compound; symmetry; functional; modulus of elasticity in shear [GPa]
SnGePd6Se10; Immm, No. 71; ML-r2SCAN+rVV10; 23
Sr8InGa2; C2/m, No. 12; ML-r2SCAN meta-GGA; 13
Hf2ScTa6Ti3Nb3; P63/mmc; ML-r2SCAN meta-GGA; 40
Li3PdGa2Al2Ge8N16; P1; ML-r2SCAN meta-GGA; 92